* Dy2ZnGa2O7 (Pnnm): ML-r2SCAN hole mass 2.35 m_e
* P42/mnm SnO2(110) on I-42d MgGeAs2(001): ML-r2SCAN+rVV10 (remark: this method failed a lab check) work of separation 1.74 J/m²
* Fm-3m PbS(110) on Pm-3m KMgF3(100): ML-r2SCAN+rVV10 with HSE06 band edges valence offset (film less substrate) 4.89 eV
* monoclinic P₁₇H₁₅CdNO₆ (C2/c, no. 15), neutral N vacancy defect (Vac_N), N-rich: ML-r2SCAN+rVV10 formation energy 2.32 eV
* Li3VSe4 (P-43m): ML-r2SCAN predicted band gap 1.78 eV
* Ti (0001)/Zr-terminated 211 MAX-type Zr₂SnC (0001) stack: ML-r2SCAN+rVV10 (remark: this method failed a lab check) work of separation 4.08 J/m²
* orthorhombic K₃ThMg₈Nb₂Pt₄ (Pmmm, no. 47): ML-r2SCAN shear modulus 17.4 GPa
* amorphous As66Al23Sc11 oxide: ML-r2SCAN (remark: a learned potential made the glass) formation energy -2.34 eV/atom
* Ag (111)/WSSe monolayer (Se side down) contact: ML-r2SCAN+rVV10 unrelaxed work of separation 0.61 J/m²
* tetragonal CuBiSe₂ (102) (I-42d, no. 122): ML-r2SCAN surface energy 0.24 J/m2
* tetragonal Ca₄CdTeSe₄ (I-4m2, no. 119), neutral Te vacancy defect (Vac_Te), Te-rich: ML-r2SCAN+rVV10 formation energy 2.85 eV
* tetragonal Li₂BaF₄ (I4/mmm, no. 139): ML-r2SCAN+rVV10 formation energy -3.57 eV/atom
* Nb4AuAg (Cmmm): ML-r2SCAN plasma frequency 4.93 eV
* orthorhombic SrMn₂O₈ (Fddd, no. 70): ML-HSE06, on the structure from r2SCAN+U electronic permittivity 4.29
* Sr₀.₅Pb₀.₅HfO₃/BaZrO₃ grown on LaScO₃(001): an ML model of a dielectric-dependent hybrid + spin-orbit coupling (remark: this method failed a lab check) hole barrier from the first layer into the second 1.18 eV
* orthorhombic Mg₂Be₄Zn₂SiSe₁₀ (Pmn2₁, no. 31): ML-r2SCAN hole mass 0.88 m_e
* Hf2TaV12Si2Ge (P-4m2): ML-r2SCAN formation energy -0.29 eV/atom
* Ba2PdSe2S2 (Ama2): ML-TASK predicted band gap 0.71 eV
* orthorhombic Cu₃FeO₃ (Pca2₁, no. 29): ML-r2SCAN+U hole mass 5.4 m_e
* Sr (111)/X1 oxyorthosilicate-type La₂SiO₅ (−101) stack: ML-r2SCAN+rVV10 (remark: this method failed a lab check) work of separation 0.82 J/m²
* rhombohedral Y₃In₃NbSe₈ (R-3m, no. 166): ML-r2SCAN+rVV10 bulk modulus 39.2 GPa
* film of α-Th (111) on hexagonal ZnS (0001)A: ML-r2SCAN+rVV10 (remark: this method failed a lab check) work of separation 2.18 J/m²
* amorphous (Al₂O₃)₀.₂₉(SiO₂)₀.₅₂₉(GeO₂)₀.₁₈₁: ML-r2SCAN+rVV10 (remark: a learned potential made the glass) Young's modulus 86 GPa
* cubic Zr₃Mg₃Pd (331) (Fd-3m, no. 227): ML-r2SCAN surface energy 1.41 J/m2
* orthorhombic yttrium oxynitrate (Pcca, no. 54): ML-r2SCAN+rVV10 (remark: without LO-TO splitting) highest zone-center phonon 1638 cm-1
* monoclinic MgAg₇HgBi₇Te₁₆ (P2₁, no. 4), F atom occupying a Te lattice site (F_Te): ML-HSE06 (remark: further charges may be stable) transition level above valence band (0/-1) 0.60 eV
* triclinic CaLa₈Zr₇N₁₆ (P-1, no. 2): ML-r2SCAN formation energy -1.70 eV/atom
* amorphous (Ta₂O₅)₀.₄₀₈(SrO)₀.₃₆₆(MgO)₀.₂₂₅: ML-r2SCAN+rVV10 (remark: a learned potential made the glass) formation energy -3.15 eV/atom
* monoclinic Na₃NpZr₂S₆ (C2/m, no. 12): ML-HSE06 predicted band gap 0.00 eV
* film of tetragonal NbAs (001) on HfO₂ (001) [Pbca]: ML-r2SCAN+rVV10 (remark: this method failed a lab check) work of separation 2.72 J/m²
* tetragonal MoO₂ (100) contact on rhombohedral Te₄O₉ (0001): ML-r2SCAN+rVV10 with HSE06 band edges (remark: this method failed a lab check) electron barrier 1.83 eV
* CuPd (110)/orthorhombic perovskite-type LaScO₃ (100) stack: ML-r2SCAN+rVV10 with HSE06 band edges electron barrier 2.86 eV